{"formula": "rhombohedral Cs4CdSn12Sb6P4", "sg": "R-3", "xc": "ML-DFT (r2SCAN)", "lattice contribution to the thermal conductivity at 300 K (directional average, single isotope per element, r2SCAN + BTE) [W/(m K)]": 0.54}
{"formula": "Be solute in Au at 400 K", "xc": "ML-DFT (r2SCAN)", "free energy of grain boundary segregation [eV]": -0.52}
{"formula": "Co2As2O5", "sg": "P-1", "case": "La on As's site", "xc": "ML-r2SCAN with HSE06 band edges", "remark": "further charges may be stable", "(1+/0) defect level above the top of the valence band [eV]": 0.89}
{"formula": "Al(110)/1L-MoSSe (S side down) contact", "xc": "ML-r2SCAN+rVV10", "rigid work of separation [J/m^2]": 0.75}
{"formula": "orthorhombic yttrium thulium oxide YTmO3", "sg": "Cmcm", "xc": "ML-hybrid DFT (HSE06)", "high-frequency dielectric constant ε_∞": 3.85}
{"formula": "melt-quenched amorphous La0.36Sc0.33Si0.31O1.66", "xc": "ML-DFT (r2SCAN)", "remark": "a learned potential made the glass", "formation energy E_f [eV/atom]": -3.47}
{"formula": "AgNi/amorphous HfO2 gate stack", "xc": "ML-DFT (r2SCAN)", "remark": "a learned potential made the glass", "unrelaxed work of adhesion [J/m^2]": 0.74}
{"formula": "YAl7N8", "sg": "Cm", "case": "Os on Al's site", "xc": "an ML model of the study of a defect (r2SCAN, against HSE06's band edges)", "remark": "further charges may be stable", "defect formation energy (DFE) with E_F at the center of the band gap, under defect-favoring growth conditions [eV]": 3.72}
{"formula": "tetragonal Zr3Mn3Se2O3(110) slab", "sg": "I-4m2", "xc": "ML-r2SCAN+D4", "work function Φ [eV]": 3.43}
{"formula": "Pt3Sn(111) on Na2O(111)", "xc": "ML-r2SCAN+rVV10 with HSE06 band edges", "n-type Schottky barrier [eV]": 2.28}
{"formula": "orthorhombic cobalt zinc bismuth iodide CoZnBiI", "sg": "Pmma", "xc": "ML-HSE06+D3", "predicted E_gap [eV]": 0.66}
{"formula": "monoclinic rubidium potassium silver phosphide Rb2KAg3P2", "sg": "C2", "xc": "ML-r2SCAN+rVV10", "hole effective mass [m_0]": 1.42}
{"formula": "Sm4Fe3B6", "sg": "C2/m", "xc": "ML-DFT (r2SCAN)", "plasma energy ħω_p [eV]": 1.36}
{"formula": "tetragonal RuIn3 intermetallic", "sg": "P4_2/mnm", "case": "In–Ru antisite pair, charge: 0", "xc": "ML-DFT (r2SCAN)", "total energy change on exchanging the positions of two nearby atoms [eV]": 4.15}
{"formula": "Ge(110) contacted by NbRh", "xc": "ML-r2SCAN with HSE06 band edges", "remark": "this method failed a lab check", "n-type Schottky barrier [eV]": 0.57}
{"formula": "rhombohedral yttrium aluminum antimonide Y3AlSb4", "sg": "R3m", "case": "interstitial yttrium diffusion, path: the easiest", "xc": "ML-r2SCAN on a learned potential's paths", "diffusion barrier [eV]": 1.17}
{"formula": "InAlAs2(001) contacted by NbRh3", "xc": "ML-r2SCAN with HSE06 band edges", "remark": "this method failed a lab check", "n-type Schottky barrier [eV]": 0.64}
{"formula": "amorphous Ni49Nb32Hf19 oxide", "xc": "ML-r2SCAN+rVV10", "remark": "a learned potential made the glass", "Young's modulus (Y) [GPa]": 104}
{"formula": "triclinic aluminum telluride AlTe2", "sg": "P1", "case": "interstitial hydrogen atom (H_{i})", "xc": "ML-hybrid DFT (HSE06)", "remark": "further charges may be stable", "(1+/0) defect level above the top of the valence band [eV]": 0.53}
{"formula": "NiAl(110) on Nb2C(0001)", "xc": "ML-r2SCAN+rVV10", "remark": "this method failed a lab check", "work of separation [J/m^2]": 4.28}
{"formula": "ZrSiS/1L-MoSSe (Se side down) contact", "xc": "ML-r2SCAN+rVV10 with HSE06 band edges", "remark": "this method failed a lab check", "n-type Schottky barrier [eV]": 1.25}
{"formula": "monoclinic La3AlSb12O36", "sg": "C2/m", "xc": "ML-DFT (r2SCAN)", "hole effective mass [m_0]": 4.2}
{"formula": "orthorhombic Ce4C2Cl5", "sg": "Immm", "xc": "ML-hybrid DFT (HSE06)", "predicted E_gap [eV]": 0.00}
{"formula": "rhombohedral GeBrCl", "sg": "R3m", "xc": "ML-hybrid DFT (HSE06)", "predicted E_gap [eV]": 3.19}
{"formula": "melt-quenched amorphous tungsten aluminum hafnium oxynitride (W0.4Al0.34Hf0.26O0.892N0.892)", "xc": "ML-r2SCAN+rVV10", "remark": "a learned potential made the glass", "ΔE_f [eV/atom]": -2.01}
{"formula": "crystalline Ir3Y/amorphous ZrO2 gate stack", "xc": "ML-DFT (r2SCAN)", "remark": "a learned potential made the glass; this method failed a lab check", "effective workfunction Φ_eff [eV]": 4.16}
{"formula": "monoclinic thallium tin tantalum oxide Tl2Sn2TaO5", "sg": "P2/c", "xc": "ML-DFT (r2SCAN)", "shear modulus G [GPa]": 19.1}
{"formula": "tetragonal yttrium potassium antimonide YKSb2", "sg": "P4/nmm", "xc": "ML-DFT (r2SCAN)", "bulk modulus [GPa]": 34.1}
{"formula": "crystalline Pt3MoN4/amorphous HfO2 gate stack, interfacial oxygen 7 nm⁻²", "xc": "ML-DFT (r2SCAN)", "remark": "a learned potential made the glass; this method failed a lab check", "effective workfunction Φ_eff [eV]": 5.61}
{"formula": "tetragonal sodium silver oxide NaAgO", "sg": "I4/mmm", "case": "neutral oxygen-site vacancy (V_{O}), oxygen-rich environment", "xc": "ML-hybrid DFT (HSE06)", "defect formation enthalpy ΔH_f [eV]": 2.80}
{"formula": "Al(111) on Ti-ended PbTiO3(100) (tetragonal perovskite structure)", "xc": "ML-r2SCAN+rVV10 with HSE06 band edges", "n-type Schottky barrier [eV]": 0.43}
{"formula": "trigonal Sr2Ga3Sn intermetallic", "sg": "P3m1", "case": "(11-20) slab", "xc": "ML-DFT (r2SCAN)", "γ_surf [J/m^2]": 0.79}